Estimates from a network trained on simulations (not simulated directly).

## orthorhombic Ba$_{2}$Lu$_{3}$ScO$_{8}$ in #63, at 300 K
ML-r²SCAN results
phonon thermal conductivity of the isotopically pure crystal: 5.3 W/m-K

## tetragonal CaMn(SeO$_{4}$)$_{2}$ in #119, at 300 K
ML-r²SCAN+U results
phonon thermal conductivity of the isotopically pure crystal: 1.72 W/m-K

## monoclinic MgSiO$_{2}$(CO$_{3}$) in #4, at 300 K
ML-r²SCAN results
phonon thermal conductivity of the isotopically pure crystal: 4.4 W/m-K

## orthorhombic Cd$_{2}$SnTiN$_{4}$ in #31
ML-r²SCAN results
isotopically pure average lattice thermal conductivity at 300 K (r2SCAN, BTE): 21.0 W/m-K